Estimated by a model fitted to DFT

## Ge, vacancy-mediated Ru diffusion on the Ge sublattice, charge state -2
ML-r2SCAN meta-GGA results
migration barrier: 1.35 eV

## alpha-quartz SiO2 (P3221), vacancy of O next to interstitial N
surrogate HSE06 hybrid DFT results
pairing energy (> 0 is attractive) for (V(O)–Nᵢ)⁰ formed from V(O)⁰ + Nᵢ⁰: 2.31 eV

## θ-Al2O3 (C2/m), interstitial Be next to interstitial N
ML-HSE06 hybrid DFT results
remark: shallow levels aren't counted
ε(+/−) − E_v: 5.73 eV

## SiC (P6₃mc, No. 186), vacancy-mediated Co diffusion on the C sublattice, 4H, charge state +3
estimated HSE06 hybrid DFT results
migration barrier: 5.59 eV

## monoclinic ZrO2 (P21/c), B on Zr's site next to interstitial Li
ML-HSE06 hybrid DFT results
pairing energy (> 0 is attractive) for (B(Zr)–Liᵢ)⁺ formed from B(Zr)⁰ + Liᵢ⁺: 1.17 eV

## AlN, Fe–Sr complex (Fe(Al)–Sr(Al))
ML-HSE06 hybrid DFT results
remark: shallow levels aren't counted
E_c − ε(2+/+): 5.48 eV

## NiSi (Pnma, No. 62), vacancy-mediated Al diffusion on the Si sublattice, orthorhombic
ML-estimated r2SCAN meta-GGA results
migration barrier: 1.67 eV

## tetragonal rutile SnO₂, Cu–Li complex (Cuᵢ–Liᵢ)
ML-estimated HSE06 hybrid DFT results
pairing energy (> 0 is attractive) for (Cuᵢ–Liᵢ)³⁺ formed from Cuᵢ²⁺ + Liᵢ⁺: -0.55 eV

## HfSiO4 (I41/amd), Al on Hf's site next to Zr on Si's site
surrogate HSE06 hybrid DFT results
remark: shallow levels aren't counted
ε(2−/3−) − E_v: 7.04 eV

## β-Si₃N₄, C–I complex (C(Si)–I(N))
surrogate HSE06 hybrid DFT results
pairing energy (> 0 is attractive) for (C(Si)–I(N))²⁺ formed from C(Si)⁰ + I(N)²⁺: 1.94 eV

## monoclinic Ga₂O₃, Nb–Cr complex (Nb(Ga)–Crᵢ)
ML-estimated HSE06 hybrid DFT results
remark: shallow levels aren't counted
ε(+/0) − E_v: 3.67 eV

## polar orthorhombic HfO₂ (Pca2₁, No. 29), As–Y complex (As(O)–Y(Hf))
estimated HSE06 hybrid DFT results
pairing energy (> 0 is attractive) for Fermi energy at mid-gap: -0.21 eV